At the ML-DFT (r2SCAN) level, RbLi₂AcP₂ in P3̄m1 shows a predicted direct band gap with SOC of 1.68 eV. According to ML-r²SCAN+U, NaBa8Cu3(AsO4)7(WO4) in P1 has a net magnetic moment μ of 0.018 μB per atom. At the ML-r²SCAN+rVV10 level, rhombohedral InAl$_3$VS$_8$ in R3m, #160 shows a logarithmic volume derivative of the magnetic moment of 0.39. At the ML-DFT (r2SCAN) level, orthorhombic YZrRu$_6$Si$_4$ in Pmmm, #47 shows a universal anisotropy index A^U of 0.196.